| Formula | Space group | System | Functional | Remark | Result |
|---|---|---|---|---|---|
| β-(Al0.75In0.25)2O3–β-Al0.5In0.5GaO3 heterointerface, (010) orientation, at the in-plane lattice constant of β-Ga2O3 | - | - | an ML model of a dielectric-dependent hybrid+SOC | this method failed a lab check | conduction-band offset (β-Al0.5In0.5GaO3 minus β-Al1.5In0.5O3) -0.93 eV |
| ZrBe6Re2N10 | C2/c | - | ML-r²SCAN, without spin-orbit coupling, over all directions | - | effective mass of electrons 1.16 m_0 |
| monoclinic BaLa2ZnAu2 | C2/m | - | ML-r²SCAN | - | predicted band gap Eg 0.00 eV |
| hexagonal Ca3Er4Si10Au3 | P63/mcm | - | ML-r²SCAN | 4f levels left out | predicted band gap Eg 0.00 eV |
| LuAl(BO3)2 | R-3 | - | ML-r²SCAN | - | formation energy -3.18 eV atom⁻¹ |
| amorphous SiO2/HfO2 with an oxide layer of 75% Ta and 25% V | - | - | ML-r²SCAN | a learned potential made the glass; this method failed a lab check; the HfO2 is largely crystalline | ΔVth -0.285 V |
| Ag2In2SiSe6 | Cc | - | ML-r²SCAN | - | electronic part of the relative permittivity at the r²SCAN level 7.14 |
| tetragonal Ba12GaGe4Sb12As | P42/nmc | at 300 K | ML-r²SCAN+rVV10 | - | monoisotopic lattice thermal conductivity 0.78 W/m·K |
| monoclinic ScGaI4 | C2/m | - | ML-r²SCAN+rVV10 | - | hole eff. mass 0.46 m_0 |
| Ag | Fm-3m | dilute P solute | ML-r²SCAN | - | ΔH_sol (elemental solute reference) 0.77 eV |
| non-crystalline WO3-La2O3 (molar ratio 96.9:3.1) | - | - | ML-r²SCAN | a learned potential made the glass | low-frequency dielectric constant 11.8 |
| HgZnS (Hg fraction 0.6875)–In0.4375Al0.4375Ga0.125As0.8125Sb0.1875 heterointerface, (001) orientation, at the in-plane lattice constant of GaAs | - | - | ML-HSE06+SOC | this method failed a lab check | conduction-band offset (In0.4375Al0.4375Ga0.125As0.8125Sb0.1875 minus Hg0.6875Zn0.3125S) 1.07 eV |
| hexagonal Sc6SeTe2(10-10) surface | P-62m | - | ML-DFT-LDA | - | surface energy per unit area 1.00 J m⁻² |
| orthorhombic La3Al2Ge2 | Immm | - | ML-r²SCAN | - | intraband plasma frequency 2.41 eV |
| Li2YMg2Hg3P5 | P1 | - | ML-r²SCAN | - | hole eff. mass 0.44 m_0 |
| rhombohedral CuGa3O6 | R3 | - | ML-r²SCAN | - | formation energy -1.66 eV atom⁻¹ |
| K-doped Rh at 600 K | - | - | ML-r²SCAN | - | GB segregation free energy -1.73 eV |
| GaP–Al0.6875Ga0.3125As0.5625P0.4375 heterointerface, (001) orientation, at the in-plane lattice constant of GaAs | - | - | ML-HSE06+SOC | this method failed a lab check | valence-band offset (GaP minus Al0.6875Ga0.3125As0.5625P0.4375) 0.25 eV |
| tetragonal AuBr(001)/hexagonal Mg(0001) interface | - | - | ML-r²SCAN+rVV10 | this method failed a lab check | W_sep 0.42 J m⁻² |
| Sr6Al15Cu5Au10 | P-6m2 | - | ML-r²SCAN | - | predicted band gap Eg 0.00 eV |
| largely disordered Pt3La/a-HfO2 gate stack | - | - | ML-r²SCAN | a learned potential made the glass; this method failed a lab check | effective work function 4.22 eV |
| monoclinic Sc6P5S | C2/m | - | ML-HSE | - | predicted band gap Eg 0.00 eV |
| tetragonal Ba2Mn12P7 | I4/m | vacancy-mediated phosphorus self-diffusion, path: the easiest | ML-r²SCAN on a learned potential's paths | - | migration energy barrier 1.49 eV |
| Bi-II | - | isolated W solute atom | ML-r²SCAN+rVV10 | - | ΔH_sol (elemental solute reference) 3.55 eV |